Estimated by a model fitted to DFT

crystal & functional & remark & ideal work of separation [J/m²] \\
\hline
TiAl3(112) on ZnO(10-10) & ML-r²SCAN+rVV10 & this method failed a lab check: work of separation & 1.91 \\
SnO2(110) on Mg2Si(110) & ML-r²SCAN+rVV10 & - & 1.78 \\
SrPd5(0001) on Ag3Sn(100) & ML-r²SCAN+rVV10 & - & 2.99 \\
Mg(10-10) on PrCd(111) & ML-r²SCAN+rVV10 & - & 1.53 \\
CuAu(101) on LaAlO3(10−14) (rhombohedral perovskite structure) & ML-r²SCAN+rVV10 & this method failed a lab check: a work of adhesion's change between two substrates & 1.18 \\
Li(110)–KMgF3(110) interface & ML-r²SCAN+rVV10 & this method failed a lab check: a work of adhesion's change between two substrates & 0.73 \\
NbAu2(10-10) on cubic C(110) & ML-r²SCAN+rVV10 & this method failed a lab check: work of separation & 5.11 \\
CoPt(100) on RbCaF3(110) & ML-r²SCAN+rVV10 & this method failed a lab check: work of separation & 0.88 \\
Imma Ca3GeO(121) on P63mc BeO(10-10) & ML-r²SCAN+rVV10 & - & 0.79 \\
YCo5(10-10) on Pb(100) & ML-r²SCAN+rVV10 & - & 2.37 \\
HfB2(11-20) on ZrGe(010) & ML-r²SCAN+rVV10 & - & 4.15 \\
Mn5Ge3(10-10) on TaAs(001) & ML-r²SCAN+rVV10 & - & 3.75 \\